Estimates, from a fitted model

# ML-estimated thermal expansion coefficient [10⁻⁶/K]; ML-estimated Debye temperature [kelvins]
Ce0.6Zr0.4SiO4: 3.1 526
MnNi2H8: 17.8 483
Nb2GeSe: 9.6 340
NaGaSiO4: 10.3 440
Ti2CSe: 10.5 621
BeFe2F6: 11.9 428
Ta0.95Zn0.05Au2: 10.6 217
RbLiTiF6: 21.6 317